# Learned estimates of DFT results for real and hypothetical materials (not calculations)

We ran ML-r2SCAN on YPtSi3 in I4mm, tetragonal and found that its formation enthalpy is -0.8 eV atom⁻¹.

When Sc2ZrSi2 in P4/mbm, tetragonal is calculated with ML-r2SCAN, the formation enthalpy is -0.8 eV atom⁻¹.

When NbCuSb2 in P4/nmm, tetragonal is calculated with ML-r2SCAN, the formation enthalpy is -0.1 eV atom⁻¹.

When Ni3TeSe in P21/m, monoclinic is calculated with ML-r2SCAN, the formation enthalpy is -0.2 eV atom⁻¹.